Values estimated by a neural network for known or invented materials

Compound, Symmetry, Functional, Result
Fm-3m CaF2(111) on P21/c Ba2TiO4(001), -, ML-r²SCAN+rVV10 with HSE06 band edges, valence offset (film less substrate) -3.68 eV
Mn₂(PO₄)Cl, C2/c, ML-r²SCAN+U, electron effective mass 0.49 m_e